Estimates, from a fitted model

Columns: ML-estimated thermal conductivity [W/(cm K)]; ML-estimated modulus of elasticity [gigapascals]; ML-estimated formation enthalpy per atom [eV/atom]
NbPrO4: 0.0275 131 -3.39
AsCoPb: 0.067 98 -0.09
B4Br2O11: 0.0421 46.8 -1.22
Eu2Si2O7: 0.0499 151 -3.37
BeAl1.977Fe0.023O4: 0.278 392 -3.41
Sr4Bi3ClO8: 0.0129 65 -2.26
CsAg5Cd3Te6: 0.00278 31.3 -0.38
CF₁₀Zn₃: 0.0155 63 -2.50